Learned estimates of DFT results (not calculations).

ML-r²SCAN+rVV10 run on amorphous Hf67Zr21Al12 oxynitride with 15% N (remark: a learned potential made the glass) finished: modulus of elasticity in tension = 154 GPa